Surrogate-model predictions

bcc K(110)/tetragonal ZrO$_2$(001)
functional: ML-r2SCAN+rVV10
remark: this method failed a lab check: work of separation
ideal work of separation: 0.69 J m-2